Formula; Space group; Theory; Total solar absorptance of an opaque surface [%]
SrCaAu4; No. 26; ML-DFT-r2SCAN; 43.6
MgRu2Au2; I4/mmm; ML-DFT-r2SCAN; 34.1